Estimates, from a fitted model

For each compound: ML-estimated bulk modulus [gigapascals]; ML-estimated formation energy [eV per atom]; ML-estimated thermal expansion coefficient [10⁻⁶/K]; ML-estimated mean atomic volume [Å³]; ML-estimated Debye temperature [K]
Zn4Cd3S7, 69 -0.91 6.0 21.9 274
MgTl0.98F0.02, 39.3 -0.12 30 23.8 138
Tl11O3 (P2_1/c, no. 14), 30.3 -0.34 22 25.3 105
AuSi2P3, 100 -0.25 6.8 18.64 360
Ca3Cr2(TiO4)3, 162 -3.18 9 11.14 654
Ho1.4Gd0.6Ir2O7 (Fd-3m, no. 227), 194 -2.32 6.1 12.12 369
Gd5B3, 59 -0.31 10 21.6 242
CaSn2BiS6, 40.9 -0.82 13 23.5 240
Zr0.41Ti0.59, 96 -0.04 7.6 19.93 309
TeO1.4S0.6, 24.4 -0.84 20 19.19 205
IrNd2Se5, 86 -1.44 13 22.8 240
Mg0.78Fe0.22O, 160 -2.74 11 9.58 777
ZnSb2, 44.8 -0.12 9 29.6 233
BaIn2Mo2O7F2, 91 -2.40 10 14.02 339
La0.82Gd0.18FeO3, 170 -2.86 10 12.17 464
RbFeBr4, 11.7 -1.17 30 33.9 121
Eu2MgIn2O7, 158 -2.76 8.0 13.00 419
arsenic monoxide (AsO), 15.5 -1.04 34 17.43 219
La6Mn23 (Fm-3m, no. 225), 69 -0.06 14 18.16 266
LaMn2O5, 142 -2.63 9 11.67 468
GdPd3B0.2975Si0.0525, 146 -0.81 12 16.41 251
Ga(ClO3)3, 21.6 -0.38 36 14.46 272
HfIr0.564Zn0.376, 164 -0.72 8 18.09 241
diyttrium triselenide (Y2Se3), 55 -2.14 10 27.8 246
Pr3Ga5O12, 162 -2.86 8 12.51 500
YEr10Ta2, 53 -0.04 10 28.6 184
Zn2CdAgF7, 82 -2.31 15 12.98 302
LaHO2, 78 -2.81 12 13.00 341
TiZrInN (P6_3/mmc, no. 194), 158 -1.16 9 15.64 436
TaBrO4, 45.7 -1.58 18 15.39 250
NbAg3O4, 85 -1.32 14 14.44 197
Mn5Zn6, 88 -0.10 19 14.49 338